Learned estimates of DFT results

amorphous SiO₂-Na₂O (molar ratio 71:29) by ML-r2SCAN+rVV10 (remark: a learned potential made the glass) => density ρ 2.40 g cm⁻³